Within ML-r²SCAN+rVV10, In2Bi (Immm) is found to have a K0 of 45.4 GPa.
P hopping between interstitial positions in MgP4O11 (Cmce) (ion charge: 2, path: the easiest) was studied in ML-HSE06 on a learned potential's paths, where its diffusion barrier equals 1.38 eV.
the Na3Ba3Bi2As (11-20) surface (P-62m) was studied in ML-r²SCAN, where its IP equals 2.50 eV.
Lu2MnS4 (Fd-3m) was studied in ML-r²SCAN, where its K0 equals 72 GPa.
Fe10O11 (P-1) was studied in ML-HSE06, where its electronic dielectric constant equals 5.74.
Within ML-r²SCAN with HSE06 band edges, a HfGa3 contact to diamond(111) (remark: this method failed a lab check) is found to have an n-SBH of 4.09 eV.
the interface of In0.5Ga0.5As0.1875Sb0.8125 with AlSb, pseudomorphic on In0.75Al0.25As(001) was studied in ML-HSE06 with spin–orbit coupling (remark: this method failed a lab check), where its conduction band offset ΔEc (positive if lower in In0.5Ga0.5As0.1875Sb0.8125) equals 0.51 eV.
β-Al0.5Ga1.5O3/β-Al1.25In0.5Ga0.25O3 on β-In0.25Ga1.75O3(010) was studied in an ML model of a dielectric-dependent hybrid with spin–orbit coupling (remark: this method failed a lab check), where its valence band offset ΔEv (positive if lower in β-Al1.25In0.5Ga0.25O3) equals 0.25 eV.
Within ML-r²SCAN with HSE06 band edges, Al on Be's site in BeSe (F-43m) (in the growth that favours it most) (remark: further charges may be stable) is found to have a defect formation enthalpy with the Fermi energy at midgap of 0.35 eV.
Within ML-r²SCAN+rVV10, C8H7SFPO (Cc) is found to have an estimated bandgap of 3.08 eV.
the interface of HgxMg1−xS (x = 0.3125) with InxAl1−xP (x = 0.25), pseudomorphic on Ge(110) was studied in ML-HSE06 with spin–orbit coupling (remark: this method failed a lab check), where its valence band offset ΔEv (positive if lower in In0.25Al0.75P) equals -0.93 eV.
a solid solution of oxygen in tantalum at a temperature of 450 K was studied in ML-r²SCAN, where its free energy of solute segregation to grain boundaries equals -1.41 eV.
Within ML-DD-r²SCANH with spin-orbit coupling, Rb3SiTe3 (C2/m) is found to have an estimated bandgap of 3.19 eV.
Within ML-r²SCAN with hybrid band edges, Y0.6Al0.4O1.09N0.27 in contact with 4H-SiC (remark: a learned potential made the glass; this method failed a lab check) is found to have a conduction band offset ΔEc (positive if lower in 4H-SiC) of 0.32 eV.
Within ML-r²SCAN, Ca2La4Al7Ag8Sn7 (Fmmm) is found to have an estimated bandgap of 0.00 eV.
The interchange of one W atom and one S atom in W3S4 (R-3) (charge: 0) was studied in ML-r²SCAN, where its site-exchange energy for two neighboring atoms equals 6.87 eV.